Estimates, from a fitted model

ML-estimated Young's modulus [GPa]:
TiBe11.8Si0.2 is 289
Ti0.94Nb0.06CoSn is 146
Ni2 Pd1 is 185
N3 O2 V2 Zr3 (space group #225) is 290
Zr0.84Y0.16O1.926 is 217
C4 O1 Ta1 Ti4 is 419
Pr5Y3O12 is 153
Pt0.962Co0.038Sn is 139
Cu1.92O0.9N0.1728Br0.0072 (space group #224) is 31.5
YSiRh2C is 221
Sc0.5In0.5P2 is 104
Ni12As is 208
Ti0.75Mo2.25Al1.1C1.8 is 290
Ti0.54Hf0.22V0.24C0.75O0.25 is 379
B3.7O0.3Si is 354
N2 O3 Y4 is 191
Hf0.22Ta0.78C0.94 is 498
La1 Li1 is 28.1
Ti0.3W0.7C is 521
Al2.5285Ge0.4Ni2.0495Fe0.022 is 200
Al1 Pd3 Tb3 is 73
Dy3Nb0.9Ta0.1O7 is 199
In2 V3 (space group #194) is 154
Ti0.9W0.1C is 480